Estimated by a model fitted to DFT

{"formula": "film of Si(100) on SnSb2Te4(0001)", "xc": "estimated r2SCAN+rVV10", "work of separation (WoS) [J/m²]": 0.85}
{"formula": "film of tetragonal MoO2(001) on Si2CN4(100)", "xc": "estimated r2SCAN+rVV10", "remark": "this method failed a lab check: work of separation", "work of separation (WoS) [J/m²]": 1.51}
{"formula": "film of Mo2GaC(10-12) on Nb2AlC(10-10)", "xc": "estimated r2SCAN+rVV10", "work of separation (WoS) [J/m²]": 4.01}
{"formula": "Im-3m Cr(100) on Pnnm In4Se3(010)", "xc": "estimated r2SCAN+rVV10", "remark": "this method failed a lab check: work of separation", "work of separation (WoS) [J/m²]": 1.16}
{"formula": "Cmcm YGe(111) on Fm-3m Au(111)", "xc": "estimated r2SCAN+rVV10", "work of separation (WoS) [J/m²]": 2.18}
{"formula": "film of Ti2C(100) on Cs2P3(111)", "xc": "estimated r2SCAN+rVV10", "remark": "this method failed a lab check: work of separation", "work of separation (WoS) [J/m²]": 2.01}
{"formula": "Cmcm ZrSi2(010) on I4/mmm ZrAl3(001)", "xc": "estimated r2SCAN+rVV10", "work of separation (WoS) [J/m²]": 3.01}
{"formula": "Pm-3m NiAl(110) on Pm-3m Ti3AlC(110)", "xc": "estimated r2SCAN+rVV10", "work of separation (WoS) [J/m²]": 3.91}
{"formula": "film of LiCoO2(0001) on NaI(100)", "xc": "estimated r2SCAN+rVV10", "work of separation (WoS) [J/m²]": 0.35}
{"formula": "film of AuZn(110) on WSi2(101)", "xc": "estimated r2SCAN+rVV10", "work of separation (WoS) [J/m²]": 2.31}
{"formula": "P-62m Pd2Si(0001) on I4/mmm MoSi2(101)", "xc": "estimated r2SCAN+rVV10", "work of separation (WoS) [J/m²]": 3.22}
{"formula": "P63/mmc Ho(10-10) on R-3 ScCl3(0001)", "xc": "estimated r2SCAN+rVV10", "remark": "this method failed a lab check: work of separation", "work of separation (WoS) [J/m²]": 0.6}
{"formula": "film of TaO2(100) on CuAu3(100)", "xc": "estimated r2SCAN+rVV10", "work of separation (WoS) [J/m²]": 1.13}
{"formula": "film of TiO(001) on Mg2SiO4(100)", "xc": "estimated r2SCAN+rVV10", "remark": "this method failed a lab check: work of separation", "work of separation (WoS) [J/m²]": 1.48}
{"formula": "film of Mo3B2(110) on TaNi2(112)", "xc": "estimated r2SCAN+rVV10", "work of separation (WoS) [J/m²]": 5.63}
{"formula": "film of Na(111) on Pt(111)", "xc": "estimated r2SCAN+rVV10", "work of separation (WoS) [J/m²]": 2.22}
{"formula": "film of CoSi(110) on AgAlTe2(103)", "xc": "estimated r2SCAN+rVV10", "remark": "this method failed a lab check: work of separation", "work of separation (WoS) [J/m²]": 1.18}
{"formula": "film of Cs(110) on GeSb2Te4(0001)", "xc": "estimated r2SCAN+rVV10", "remark": "this method failed a lab check: work of separation", "work of separation (WoS) [J/m²]": 0.7}
{"formula": "film of Pd3Te2(110) on YF3(101)", "xc": "estimated r2SCAN+rVV10", "remark": "this method failed a lab check: work of separation", "work of separation (WoS) [J/m²]": 0.47}
{"formula": "film of CuAu3(100) on t-HfO2(001)", "xc": "estimated r2SCAN+rVV10", "remark": "this method failed a lab check: work of separation", "work of separation (WoS) [J/m²]": 0.94}
{"formula": "Pm-3m CoAl(110) on Cmc21 Ca3Ti2O7(100)", "xc": "estimated r2SCAN+rVV10", "remark": "this method failed a lab check: work of separation", "work of separation (WoS) [J/m²]": 0.96}
{"formula": "F-43m InP(110) on P4/nmm LaCuOSe(102)", "xc": "estimated r2SCAN+rVV10", "work of separation (WoS) [J/m²]": 0.8}
{"formula": "Fm-3m Co2MnSi(110) on P-6m2 MoC(10-10)", "xc": "estimated r2SCAN+rVV10", "work of separation (WoS) [J/m²]": 4.44}
{"formula": "P63mc MoN(10-11) on P4/mmm FePt(100)", "xc": "estimated r2SCAN+rVV10", "work of separation (WoS) [J/m²]": 4.51}
{"formula": "Pm-3m ErMg(111) on P-3c1 Mg4Nb2O9(0001)", "xc": "estimated r2SCAN+rVV10", "remark": "this method failed a lab check: work of separation", "work of separation (WoS) [J/m²]": 2.27}
{"formula": "film of NiTe2(0001) on cubic ZnS(111)A", "xc": "estimated r2SCAN+rVV10", "remark": "this method failed a lab check: work of separation", "work of separation (WoS) [J/m²]": 0.42}
{"formula": "film of BaNb7O9(001) on Ru(0001)", "xc": "estimated r2SCAN+rVV10", "work of separation (WoS) [J/m²]": 1.79}
{"formula": "film of CoPt(100) on AuSn4(001)", "xc": "estimated r2SCAN+rVV10", "work of separation (WoS) [J/m²]": 3.05}
{"formula": "film of PrOCl(001) on PbClF(001)", "xc": "estimated r2SCAN+rVV10", "work of separation (WoS) [J/m²]": 0.63}
{"formula": "film of ZrTe2(0001) on SrMg2Sb2(0001)", "xc": "estimated r2SCAN+rVV10", "remark": "this method failed a lab check: work of separation", "work of separation (WoS) [J/m²]": 0.44}
{"formula": "Pm-3m MgPd(110) on Fd-3m LaNi2(110)", "xc": "estimated r2SCAN+rVV10", "work of separation (WoS) [J/m²]": 2.52}
{"formula": "W(110) bonded to monazite-structured LaPO4(001)", "xc": "estimated r2SCAN+rVV10", "remark": "this method failed a lab check: a work of adhesion's change between two substrates", "interfacial cleavage energy [J/m²]": 1.12}